Machine-learning estimates, not calculations

Crystal; System; Functional; Binding energy of the complex for Fermi level at the host's own trapped hole's level (positive means attraction) [eV]
monoclinic HfO2; (Vac_O + Li_Hf) complex; surrogate HSE06; 0.64